Estimated by a model fitted to DFT

crystal & method & remark & work of separation [J/m2] \\
\hline
AlO$_{2}$H(100) [Pnma] deposited on Sr$_{2}$ZnN$_{2}$(001) [I4/mmm] & ML-predicted r²SCAN+rVV10 & - & 0.89 \\
CuGaSe$_{2}$(110) [I-42d] deposited on Rb$_{3}$AuO(110) [Pm-3m] & ML-predicted r²SCAN+rVV10 & - & 0.42 \\
P6422 TaSi2(0001) on F-43m InP(110) & ML-predicted r²SCAN+rVV10 & this method failed a lab check: work of separation & 1.66 \\
ScAl$_{3}$(100) [Pm-3m] deposited on Hf$_{3}$Si$_{2}$(100) [P4/mbm] & ML-predicted r²SCAN+rVV10 & - & 2.96 \\
ScNi$_{2}$(111) [Fd-3m] deposited on ScPd$_{3}$(111) [Pm-3m] & ML-predicted r²SCAN+rVV10 & - & 3.75 \\
ZrS(001) [P4/nmm] deposited on SiC(100) [F-43m] & ML-predicted r²SCAN+rVV10 & this method failed a lab check: work of separation & 2.33 \\
TiAl(101) on Pd2Si(11−21) (Fe2P structure) & ML-predicted r²SCAN+rVV10 & this method has passed no lab check, and failed one on pairs that react & 3.47 \\
SiC(10−10) (4H type)/Na(110) interface & ML-predicted r²SCAN+rVV10 & this method failed its lab check & 1.62 \\
Ti-terminated 211 MAX-type Ti$_{2}$SnC(0001)/Na(110) interface & ML-predicted r²SCAN+rVV10 & this method has passed no lab check, and failed one on pairs that react & 1.3 \\
RbHgF$_{3}$(110) [Pm-3m] deposited on HgCdTe$_{2}$(001) [P-4m2] [zincblende (100)] & ML-predicted r²SCAN+rVV10 & - & 0.36 \\
MnPd(001) [P4/mmm] deposited on Tm(0001) [P6$_{3}$/mmc] & ML-predicted r²SCAN+rVV10 & - & 3.26 \\
TiC(100) [Fm-3m] deposited on MnSb(10-11) [P6$_{3}$/mmc] & ML-predicted r²SCAN+rVV10 & - & 2.24 \\
Co$_{2}$Al$_{9}$(101) [P2$_{1}$/c] deposited on MoS$_{2}$(0001) [R3m] & ML-predicted r²SCAN+rVV10 & this method failed a lab check: work of separation & 1.18 \\
Fe$_{2}$B(101) [I4/mcm] deposited on GaGeTe(0001) [R-3m] & ML-predicted r²SCAN+rVV10 & this method failed a lab check: work of separation & 0.49 \\
HoS(100) [Fm-3m] deposited on RuSe$_{2}$(100) [Pa-3] & ML-predicted r²SCAN+rVV10 & this method failed a lab check: work of separation & 1.46 \\
I4/mmm MoSi2(101) on Pm-3m ThRh3(100) & ML-predicted r²SCAN+rVV10 & - & 5.04 \\